La$_2$AuAlTe$_5$ in Cmc2$_1$
functional: ML-r2SCAN+rVV10
hole effective mass: 0.58 m₀

In$_{0.4375}$Al$_{0.125}$Ga$_{0.4375}$As/In$_{0.125}$Ga$_{0.875}$As$_{0.25}$P$_{0.75}$, pseudomorphic on GaAs$_{0.875}$P$_{0.125}$(001)
functional: ML-HSE06 + spin-orbit coupling
remark: this method failed a lab check
valence band offset (In$_{0.4375}$Al$_{0.125}$Ga$_{0.4375}$As relative to In$_{0.125}$Ga$_{0.875}$As$_{0.25}$P$_{0.75}$): 0.40 eV

Cs$_2$Y$_2$HfZrS$_8$ in P1
functional: ML-r2SCAN+rVV10
hole effective mass: 1.10 m₀

RaSiF6 in R-3m, interstitial F
functional: ML-r2SCAN with HSE06 band edges
remark: further charges may be stable
transition level ε(1-/0) measured from the VBM: 3.24 eV

LaBa$_2$Ge in P4mm
functional: ML-r²SCAN
formation enthalpy: -0.42 eV per atom

Pnma Sn2S3(001) on I-42d MgSiAs2(100)
functional: ML-r2SCAN+rVV10 with HSE06 band edges
valence band offset (Sn$_2$S$_3$ relative to MgSiAs$_2$): -0.11 eV

1L phosphorene supported on CuZn(110)
functional: ML-r2SCAN+rVV10 with HSE06 band edges
remark: this method failed a lab check
Schottky barrier Φ$_n$: 0.46 eV

In$_{0.1875}$Al$_{0.75}$Ga$_{0.0625}$P/Al$_{0.25}$Ga$_{0.75}$As$_{0.375}$P$_{0.625}$, pseudomorphic on Zn$_{0.8125}$Mg$_{0.1875}$Se(001)
functional: ML-HSE06 + spin-orbit coupling
remark: this method failed a lab check
conduction band offset (Al$_{0.25}$Ga$_{0.75}$As$_{0.375}$P$_{0.625}$ relative to In$_{0.1875}$Al$_{0.75}$Ga$_{0.0625}$P): 0.26 eV

a-Hf$_{0.61}$Ta$_{0.26}$Nb$_{0.13}$O$_{2.195}$
functional: ML-r2SCAN+rVV10
remark: a learned potential made the glass
tensile modulus: 124 GPa

Ta$_3$Ir$_{12}$Ge$_2$ in Cm
functional: ML-r²SCAN
Drude plasma energy ħΩ_p: 2.65 eV

Ag$_2$TiGeO$_5$ in Cmc2$_1$, temp. 300 K
functional: ML-r²SCAN
isotopically pure κ$_{ph}$: 1.67 W/m·K

GaN with an a-ZnO$_{0.73}$N$_{0.18}$ overlayer
functional: ML-r2SCAN with hybrid band edges
remark: a learned potential made the glass; this method failed a lab check
conduction-edge offset (barrier for electrons): -0.78 eV

Nb$_6$C$_5$ in C2/m, (131) slab
functional: ML-RPBE
N adsorption energy (RPBE): -1.42 eV

Ti$_5$Sn$_2$As$_2$ in Cmce
functional: ML-r²SCAN
modulus of elasticity in shear: 52 GPa

Cs$_3$Bi$_2$Nb$_3$O$_{12}$ in Cc, temperature: 300
functional: ML-r²SCAN
mean κ$_{lat}$ at 300 K with no phonon–isotope scattering (r2SCAN phonon BTE): 0.85 W/m·K

Rb2FeF5 in Pnma
functional: ML-r2SCAN+U and HSE06
static ε$_r$: 7.1